{"compound": "LaZn11Au", "space_group": "C2/m", "method": "ML-r2SCAN", "interband ε2 (1.5 eV)": 38.7}
{"compound": "LaCoGa5", "space_group": "P4/mmm", "method": "ML-r2SCAN", "vibrational free energy (1000 K) [meV/atom]": -427}
{"compound": "C4H4CuF4Cl2SbO", "space_group": "Cmce", "method": "ML-HSE06", "estimated band gap with spin-orbit coupling [eV]": 3.60}
{"compound": "La4SrMg5", "space_group": "P4/mmm", "method": "ML-r2SCAN", "elastic constant (C12) [GPa]": 27}
{"compound": "Sr3MoTa2O9", "space_group": "C2/m", "method": "ML-r2SCAN+U", "Poisson ratio": 0.293}
{"compound": "Al–W–Hf–Si–O glass (13.2 at.% Al, 12.3 at.% W, 3.8 at.% Hf, 2.2 at.% Si and 68.6 at.% O)", "method": "ML-r2SCAN+rVV10", "remark": "a learned potential made the glass", "mean bond length [Å]": 1.837}
{"compound": "La6TeO12", "space_group": "R-3", "method": "ML-HSE06", "estimated least direct gap [eV]": 4.75}
{"compound": "RaV2O2F8", "space_group": "P-1", "method": "ML-r2SCAN+rVV10", "highest phonon frequency [cm-1]": 1101}
{"compound": "Pr2Cu2Te2S", "space_group": "C2/m", "method": "ML-r2SCAN+rVV10", "longitudinal sound speed [km/s]": 4.04}
{"compound": "Zr3Cu4Ge4", "space_group": "Immm", "method": "ML-r2SCAN", "interband ε2 (0.5 eV)": 41.6}
{"compound": "La3Al3Zn2Rh4", "space_group": "Cmce", "method": "ML-r2SCAN", "states at the Fermi level [per eV per atom]": 0.540}
{"compound": "strontium selenogallate (SrGa2Se4)", "space_group": "Cccm", "method": "ML-r2SCAN+rVV10", "bulk over shear modulus": 1.62}